Formula & Theory & Remark & Work of separation [J/m^2] \\
\hline
Os(0001) on VC(110) (rock salt structure) & ML-r²SCAN+rVV10 & this method failed a lab check & 5.49 \\
NiAl(110) on MgGa2O4(001) (spinel structure) & ML-r²SCAN+rVV10 & this method failed a lab check & 0.86 \\
sodium chloride (110) (rock salt type)–platinum(001) interface & ML-r²SCAN+rVV10 & this method failed a lab check & 0.74 \\
tantalum pentoxide (110) (B-type pentoxide type)–niobium(110) interface & ML-r²SCAN+rVV10 & this method failed a lab check & 1.96 \\